| Crystal | Space group | Functional | Result |
|---|---|---|---|
| tetragonal Ca1 Nb10 O1 Pd2 Ta4 | P4/mmm, #123 | ML-r2SCAN, quasi-harmonic to first order | average linear CTE at room temperature (r2SCAN) 7.4 ppm/°C |
| hexagonal Nb1 O9 Rb1 Si3 | P-6c2, #188 | ML-r2SCAN, quasi-harmonic to first order | average linear CTE at room temperature (r2SCAN) 2.8 ppm/°C |
| ZrTaSiBO8 | I-4m2 | ML-r2SCAN | direction-averaged coefficient of linear thermal expansion (CLTE) at room temperature 3.5 ppm/°C |
| hexagonal yttrium mononitride (YN) | P6₃mc, #186 | ML-r2SCAN | direction-averaged coefficient of linear thermal expansion (CLTE) at room temperature 4.3 ppm/°C |